Estimates for ideal, clean interfaces

Calculations on Fm-3m TaC(100) on Pm-3m NbRh3(110) with estimated r²SCAN+rVV10 yield a work of separation (WoS) of 3.36 J/m².
With estimated r²SCAN+rVV10, we obtain for orthorhombic Pd2B (110)/β-W (111) a work of separation (WoS) of 4.32 J/m².
Calculations on cubic PtAl (100)/orthorhombic V2B3 (010) with estimated r²SCAN+rVV10 yield a work of separation (WoS) of 3.75 J/m².
Calculations on Pm-3m MgPd(110) on I-42d CuInTe2(103) with estimated r²SCAN+rVV10 (remark: this method failed a lab check: work of separation) yield a work of separation (WoS) of 1.38 J/m².